Crystal, Space group, System, Functional, Remark, Result
Mg3AlP3, "Cmce, orthorhombic", P antisite on the Al site, ML-r²SCAN+rVV10 with HSE06 band edges, further charges may be stable, transition level above valence band (0/-1) 1.8 eV
(111)-oriented MgFe3C surface, "Pm-3m, cubic", -, ML-r²SCAN, -, work function 4.6 eV
TaCa, "Pca2_1, orthorhombic", -, ML-r²SCAN, -, bulk modulus 41 GPa
P6/mmm NdGa2(0001) on P4/nmm BiOI(001), -, -, ML-r²SCAN+rVV10, this method failed a lab check, work of separation 1.1 J/m²
Hf2U7InC8Bi, P3m1, -, ML-r²SCAN, -, bulk modulus 134 GPa
Ca4Bi2O9, "P-3c1, trigonal", -, ML-r²SCAN, -, electron effective mass 0.5 electron masses
Hf12N13, "C2/m, monoclinic", -, ML-r²SCAN, -, bulk modulus 267 GPa
ScPd2Cu2, "C2/m, monoclinic", "Cu vacancy diffusion, path: the easiest", ML-r²SCAN on a learned potential's paths, -, migration barrier 0.8 eV
Y2InS, Cmcm, (101) surface, ML-r²SCAN+rVV10, -, work function 3.4 eV
LaCu3Al5, "Cmcm, orthorhombic", -, ML-r²SCAN, -, bulk modulus 99 GPa
Ca4Zn2InNi6Bi4P, "I4/mmm, tetragonal", -, ML-r²SCAN, -, formation energy -0.5 eV per atom
VCo2Cu, R-3m, -, "ML-r²SCAN, quasi-harmonic to first order", -, mean linear thermal expansion at 300 K by r2SCAN 11 10⁻⁶/K